| compound | space group | theory | remark | result |
|---|---|---|---|---|
| monoclinic Hf<sub>3</sub>Mg<sub>3</sub>Ti<sub>5</sub>Mn<sub>8</sub>C<sub>10</sub>N<sub>9</sub> | No. 8 | ML-DFT (r2SCAN) | - | abs(P(E<sub>F</sub>)) 1 % |
| cubic Sr<sub>2</sub>Ca<sub>6</sub>Rh | No. 225 | ML-DFT (r2SCAN) | - | volume-normalised absorption cross-section of a small spherical particle in water over 400–700 nm 56 μm²/μm³ |
| monoclinic LiNdBe<sub>2</sub>F<sub>8</sub> | No. 4 | ML-DFT (r2SCAN) | 4f levels left out | estimated E<sub>g</sub> (direct) 8.2 eV |
| rhombohedral CaY<sub>2</sub>P | No. 166 | ML-r2SCAN+rVV10 | - | ρλ product along the best axis 32 ×10⁻¹⁶ Ω m² |
| monoclinic ordered Sn<sub>0.5</sub>Ge<sub>0.5</sub>S | No. 4 | ML-hybrid DFT (HSE06) | - | estimated electronic band gap E<sub>g</sub> with SOC included 1.5 eV |
| tetragonal MnNi<sub>5</sub> | No. 122 | ML-DFT (r2SCAN) | - | Fermi-level spin polarization -65 % |
| Se6H3FeCl2O5 | C2/c | ML-r2SCAN+rVV10 | - | Poisson's ratio ν 0.27 |
| orthorhombic SrAgSn<sub>2</sub> | No. 63 | ML-DFT (r2SCAN) | - | average interband contribution to Im(ε) in the 800–2500 nm range 23 |